Properties predicted by machine learning:

Al (Fm-3m), dilute Ta solute by ML-r2SCAN -> heat of solution from its element -0.7 eV
FrMnHF6 (P312, #149) by ML-r²SCAN+U -> mean electron mass 23 electron masses
Sc8Mo3WO24 (P212121, #19) by ML-r2SCAN -> hole mass 8 m_e
Mg2Te2Os (Pc) by ML-r²SCAN+rVV10 -> bulk modulus 57 GPa
Mg3Tc on amorphous HfO2 by ML-r2SCAN (remark: a learned potential made the glass) -> unrelaxed work of separation 1.9 J/m²
NbAl3 on GaSb(001) by ML-r²SCAN with HSE06 band edges (remark: this method failed a lab check) -> electron barrier 0.3 eV
NbB2 in contact with GaAs (001) by ML-r2SCAN -> interface energy 1.4 J/m²
CoNiB2 (P21/m, #11) by ML-r2SCAN -> bulk modulus 288 GPa
pyrite-type RuTe2 (110) covered by SiC (110) (F-43m) by ML-r²SCAN+rVV10 with HSE06 band edges -> valence offset (film less substrate) -0.5 eV
(111)-oriented TiFe3 surface (Pm-3m, #221) by ML-RPBE -> adsorption energy of O by RPBE -1.5 eV
TiN (001)–Mg-terminated KMgF3 (001) (cubic perovskite type) interface by ML-r²SCAN+rVV10 with HSE06 band edges -> electron barrier 2.9 eV
Zr in contact with Ge (001) by ML-r²SCAN with HSE06 band edges (remark: this method failed a lab check) -> electron barrier 0.4 eV